Machine-learning estimates, not calculations

{"formula": "α-Al2O3", "sg": "R-3c", "case": "Hf on Al's site next to interstitial Li", "xc": "estimated HSE06", "pair binding energy for (Hf_Al–Li_i)^{+} from Hf_Al^{0} + Li_i^{+} (positive = bound) [eV]": 0.35}
{"formula": "rhombohedral LaAlO3", "sg": "R-3c", "case": "Ge on Al's site next to interstitial F", "xc": "ML-HSE06", "pair binding energy for neutral pair from neutral constituents (positive = bound) [eV]": 4.3}